Rough figures, taken from calculations and perturbed at random

We ran approximate HSE06 on an interstitial Cu atom paired with substitutional Ca on the Hf site in monoclinic HfO$_2$ (P2$_1$/c) and found that its transition level above valence band (+1/0) is 1.21 eV.
We ran approximate HSE06 on an oxygen divacancy in ZrHfO$_4$ (Pc) (long-range-ordered alloy) and found that its transition level above valence band (+2/+1) is 2.9 eV.
When a N monovacancy paired with substitutional Hf on the Al site in wurtzite AlN is calculated with approximate HSE06, the transition level above valence band (+2/+1) is 2.95 eV.
We ran approximate HSE06 on O on C's site next to a vacancy of C in 4H-SiC (P63mc) and found that its transition level above valence band (+1/0) is 1.73 eV.
When the Ga–vacancy pair in diamond cubic Si (Fd-3m) is calculated with approximate HSE06 (remark: at or just beyond a band edge in HSE06), the transition level above valence band (-1/-2) is 1.17 eV.
When substitutional C on the O site paired with substitutional Be on the Ga site in beta-Ga$_2$O$_3$ (C2/m) is calculated with approximate HSE06, the transition level above valence band (+1/-1) is 3.27 eV.
We ran approximate HSE06 on N on O's site next to a vacancy of Mg in MgO (Fm-3m) (remark: N_O–v_Mg can rearrange into a lower defect) and found that its transition level above valence band (-1/-2) is 2.34 eV.
We ran approximate HSE06 on the O self-interstitial paired with substitutional Ge on the Si site in α-quartz SiO$_2$ (P3$_2$21) and found that its transition level above valence band (-1/-2) is 4.34 eV.
We ran approximate HSE06 on substitutional Re on the W site paired with substitutional O on the S site in tungstenite (WS$_2$) (P6$_3$/mmc) (remark: at or just beyond a band edge in HSE06) and found that its transition level above valence band (0/-1) is 1.24 eV.
We ran approximate HSE06 on substitutional N on the O site paired with substitutional Ca on the Y site in cubic Y$_2$O$_3$ (Ia-3) and found that its transition level above valence band (+3/+2) is 1.53 eV.
We ran approximate HSE06 on Ge on La's site next to Ge on La's site in hexagonal La2O3 (P-3m1) (remark: some electrons of Ge_La–Ge_La(-4) may be the host's own; Ge_La–Ge_La(-4) may not be converged; the host may rearrange around Ge_La–Ge_La(-4)) and found that its transition level above valence band (-2/-4) is 4.5 eV.
When an O monovacancy paired with substitutional Sc on the Zr site in m-ZrO$_2$ is calculated with approximate HSE06, the transition level above valence band (0/-1) is 4.24 eV.
We ran approximate HSE06 on the N self-interstitial paired with substitutional Ge on the Ga site in hexagonal GaN and found that its transition level above valence band (+1/0) is 1.89 eV.
We ran approximate HSE06 on the O self-interstitial paired with substitutional Ge on the Al site in corundum (Al$_2$O$_3$) and found that its transition level above valence band (+1/-1) is 3.18 eV.
When a N monovacancy paired with substitutional Al on the Si site in sinoite (Si$_2$N$_2$O) is calculated with approximate HSE06 (remark: Al_Si–v_N(+2) can rearrange into a lower defect; Al_Si–v_N can rearrange into a lower defect), the transition level above valence band (+2/0) is 0.78 eV.